Approximate values: calculated results with some random noise added.

With approximate PBE0, the binding energy (positive if they attract) (Hf_La(+1) + v_O(0) → Hf_La–v_O(+1)) for the Hf(La)–V(O) complex in hexagonal lanthanum sesquioxide (P-3m1) is about 0.45 eV.
According to approximate HSE06 hybrid DFT, the binding energy (positive if they attract) (Fermi level at mid-gap) for the F(O)–Li(Mg) complex in rock salt magnesium monoxide equals about 0.54 eV.
Q: What is the approximate PBE0 binding energy (positive if they attract) (Ti_Mg(+2) + v_Mg(-2) → Ti_Mg–v_Mg(0)) for Ti on Mg's site next to a vacancy of Mg in MgO (Fm-3m)? A: 1.80 eV.
The binding energy (positive if they attract) (C_O(0) + Hf_Al(+1) → C_O–Hf_Al(+1)) that approximate PBE0 assigns to C on O's site next to Hf on Al's site in α-Al2O3 (R-3c) is 0.81 eV.
For a system consisting of the C(S)–Ta(W) complex in 2H-tungsten(IV) sulfide (P6_3/mmc), the approximate r2SCAN meta-GGA binding energy (positive if they attract) (C_S(-1) + Ta_W(-1) → C_S–Ta_W(-2)) is -0.81 eV.
The approximate PBE0 number for the binding energy (positive if they attract) (Mg_Hf(0) + W_Hf(+2) → Mg_Hf–W_Hf(+2)) of the Mg(Hf)–W(Hf) complex in monoclinic hafnium(IV) oxide (P2_1/c) (remark: the host may rearrange around Mg_Hf–W_Hf(+2)) is about -0.13 eV.
With approximate HSE06 hybrid DFT, the binding energy (positive if they attract) (Fermi level at the conduction band's bottom) for Cl on Se's site next to Cl on Se's site in zinc-blende ZnSe (F-43m) (remark: the host may rearrange around Cl_Se–Cl_Se(0)) is 0.5 eV.
Entry for Zn on Ga's site next to a vacancy of Ga in InGaZnO4 (P2/m, an ordered alloy) (remark: the host may rearrange around Zn_Ga–v_Ga(-1); the host may rearrange around v_Ga(0); v_Ga can rearrange into a lower defect): approximate r2SCAN meta-GGA binding energy (positive if they attract) (Zn_Ga(-1) + v_Ga(0) → Zn_Ga–v_Ga(-1)) = about 0.2 eV.
The approximate r2SCAN meta-GGA prediction for the binding energy (positive if they attract) (C_Ga(+2) + In_Ga(0) → C_Ga–In_Ga(+2)) of the C(Ga)–In(Ga) complex in wurtzite gallium mononitride is about 0.56 eV.
Result for Sn on Si's site next to interstitial F in diamond cubic Si (Fd-3m), approximate HSE06 hybrid DFT level, binding energy (positive if they attract) (Fermi level at the conduction band's bottom): about 0.45 eV.
